Predictions of a model fitted to DFT for known or invented materials:

crystal & symmetry & theory & electron polaron binding [meV] \\
\hline
BiCuO$_{3}$ & Pnma & ML-r2SCAN meta-GGA & 67 \\